Mg$_2$IrNb$_2$ (I4/mmm)
functional: ML-r²SCAN
compression modulus: 102 GPa

GaN(10-10) with a ScAg$_4$ overlayer
functional: ML-r²SCAN with HSE06 band edges
remark: this method failed a lab check
n-type Schottky barrier height: 0.62 eV

RbCdGa3O6 (C2/c)
functional: ML-r²SCAN
m$_e$*: 0.33 m₀

orthorhombic Ca$_2$Sn, native Ca interstitial, in the growth environment that most promotes this defect
functional: ML-r²SCAN with HSE06 band edges
remark: further charges may be stable
formation energy ΔE$_f$ with the Fermi level at the center of the bandgap: 2.15 eV

Er on InAlAs2(110)
functional: ML-r²SCAN
energy per unit interface area: -2.94 J/m²

LiHf$_2$S$_4$ (Fd-3m), (110) surface
functional: ML-r²SCAN
vacuum work function: 4.09 eV

junction between Hg$_{0.1875}$Cd$_{0.6875}$Mg$_{0.125}$Se and Cd$_{0.8125}$Mg$_{0.1875}$S$_{0.9375}$Se$_{0.0625}$, coherently strained to (001)-oriented GaSb
functional: ML-HSE06 + spin-orbit coupling
remark: this method failed a lab check
valence band step from Cd$_{0.8125}$Mg$_{0.1875}$S$_{0.9375}$Se$_{0.0625}$ to Hg$_{0.1875}$Cd$_{0.6875}$Mg$_{0.125}$Se: 0.46 eV

SrGe2O5 (C2/c), (20-1) surface, from the bulk band edges
functional: ML-HSE06
VBM depth below vacuum: 7.33 eV

Al$_3$Si$_2$P$_3$ (P2$_1$/c)
functional: ML-r²SCAN
ε$_∞$: 9.1

La$_2$Y$_2$MnGa$_{20}$Ru (I4/mmm)
functional: ML-r²SCAN
compression modulus: 79 GPa

In2SiTe (I-42d), (110) surface
functional: an ML model of the study of adsorption in HSE06+D4 (starting from r²SCAN's structures)
CO adsorption energy (HSE06+D4): -0.52 eV

Rb$_2$TeCl$_6$(111)/Ba$_2$NF(0001) heterointerface
functional: ML-r²SCAN+rVV10 with HSE06 band edges
valence band step from Ba$_2$NF to Rb$_2$TeCl$_6$: -2.39 eV